Surrogate-model predictions

| formula | method | remark | work of separation per unit area [J/m^2] |
|---|---|---|---|
| NbSe₂(0001) (P6₃/mmc)/Na₃Sb(101̄0) (P6₃/mmc) interface | surrogate r²SCAN+rVV10 | this method failed a lab check: work of separation | 0.62 |